compound & space group & system & theory & ionization energy [eV] \\
\hline
C10H18N2O3 & P21, no. 4 & (3 0 -4) facet & ML-r²SCAN+U & 5.7 \\
Mg2GeS4 & I-42m, no. 121 & (1 0 1) facet & ML-DFT-r2SCAN & 6.6 \\